Estimated by a model fitted to DFT

With estimated HSE06, we obtain for the Re-vacancy pair (ReZn–VO) in wurtzite zinc oxide (P6_3mc) (remark: shallow levels aren't counted) a (2+/+) charge transition level above the VBM of 1.86 eV.
With ML-predicted HSE06, we obtain for the La-Te pair (LaAl–TeO) in sapphire (aluminum oxide) (remark: shallow levels aren't counted) a (+/0) charge transition level above the VBM of 2.48 eV.
Calculations on the Te-Zr pair (Te_{O}–Zr_{i}) in ordered Hf0.5Zr0.5O2 (Pc) (ordered alloy structure) with ML-estimated HSE06 (remark: shallow levels aren't counted) yield a (2+/0) charge transition level above the VBM of 4.34 eV.
Calculations on the Sr-vacancy pair (SrW–VSe) in 2H-tungsten diselenide with estimated HSE06 (remark: shallow levels aren't counted) yield a (0/-) charge transition level above the VBM of 0.74 eV.
With surrogate HSE06, we obtain for B on C's site next to Se on C's site in 4H-SiC (P63mc) (remark: shallow levels aren't counted) a (+/0) charge transition level above the VBM of 2.85 eV.
Calculations on Sr on Al's site next to W on Al's site in wurtzite AlN (P63mc) with ML-predicted HSE06 (remark: shallow levels aren't counted) yield a (-/2-) charge transition level above the VBM of 5.33 eV.
Calculations on the Br-Sr pair (BrO–SrSi) in low quartz (silica) with ML-HSE06 (remark: shallow levels aren't counted) yield a (3+/2+) charge transition level above the VBM of 0 eV.
Calculations on the Ag-Be pair (Ag_{Hf}–Be_{i}) in baddeleyite-type hafnia with estimated HSE06 (remark: shallow levels aren't counted) yield a (+/0) charge transition level above the VBM of 1.07 eV.
With ML-predicted HSE06, we obtain for the Cl-Ta pair (ClO–TaGa) in beta-gallium(III) oxide (C2/m) (remark: shallow levels aren't counted) a (2+/+) charge transition level above the VBM of 3.21 eV.
With surrogate HSE06, we obtain for the vacancy-Mn pair (V_{O}–Mn_{i}) in rutile tin dioxide (P4_2/mnm) (remark: shallow levels aren't counted) a (3+/2+) charge transition level above the VBM of 1.61 eV.
Calculations on the C-In pair (CO–InLa) in A-type lanthana with ML-HSE06 (remark: shallow levels aren't counted) yield a (4+/2+) charge transition level above the VBM of 2.88 eV.
Calculations on interstitial C next to interstitial O in beta-Si3N4 (P63/m) with estimated HSE06 (remark: shallow levels aren't counted) yield a (0/-) charge transition level above the VBM of 3.11 eV.
Calculations on the Ba-Cu pair (Ba_{Zr}–Cu_{i}) in monoclinic zirconium dioxide (P2_1/c) with surrogate HSE06 (remark: shallow levels aren't counted) yield a (+/0) charge transition level above the VBM of 1.16 eV.
With ML-HSE06, we obtain for the P-Y pair (PN–YGa) in hexagonal gallium nitride (remark: shallow levels aren't counted) a (4+/+) charge transition level above the VBM of 0.13 eV.
Calculations on the Mg-Sc pair (MgB–ScB) in zincblende boron nitride with ML-estimated HSE06 (remark: shallow levels aren't counted) yield a (0/-) charge transition level above the VBM of 1.15 eV.
With estimated HSE06, we obtain for a complex of a La atom occupying a Si lattice site and vanadium at an interstitial site in hafnon (hafnium silicate) (remark: shallow levels aren't counted) a (0/-) charge transition level above the VBM of 5.37 eV.
Calculations on the Re-Be pair (Re_{Si}–Be_{i}) in ZrSiO4 (zirconium silicate) (I4_1/amd) with ML-HSE06 (remark: shallow levels aren't counted) yield a (0/-) charge transition level above the VBM of 5.24 eV.
With surrogate HSE06, we obtain for Ti on La's site next to Y on La's site in rhombohedral LaAlO3 (R-3c) (remark: shallow levels aren't counted) a (2+/+) charge transition level above the VBM of 0.12 eV.
With ML-predicted HSE06, we obtain for Sn on Y's site next to a vacancy of O in cubic Y2O3 (Ia-3) (remark: shallow levels aren't counted) a (+/0) charge transition level above the VBM of 3.94 eV.
With surrogate HSE06, we obtain for the Ca-F pair (CaMg–FO) in periclase (magnesium oxide) (remark: shallow levels aren't counted) a (+/-) charge transition level above the VBM of 6.47 eV.
With surrogate HSE06, we obtain for the Cu-Hf pair (CuGa–HfGa) in zincblende gallium arsenide (F-43m) (remark: shallow levels aren't counted) a (0/-) charge transition level above the VBM of 0.23 eV.